Estimates, from a fitted model

ML-estimated bandgap [eV]:
In0.8Al0.2N is 1.6
TiIn2O5 is 3.4
K2LaCuS4 is 2.0
Tl4BaSe3 is 1.2
Cu1.95Cd0.15Zn0.85Ge0.37Si0.64Se4 is 1.7
AgZn2AlTe4 is 2.0
Sr2Ni0.97Mg0.03MoO6 is 2.1
Rb2AgInCl6 is 3.4
Rb2ZrTiF10 is 5.7
SrGeN2 is 3.4
Fe0.12Al11.88SnO20 is 5.9
ZnIn2Te1.3Se2.7 is 1.7
Rb2SiSe3 is 2.7
Cu3NbS0.9O3.1 is 2.4
Ag6GeO8Se0.95Te0.05 is 1.5
Ca3Ge3H2O10 is 5.2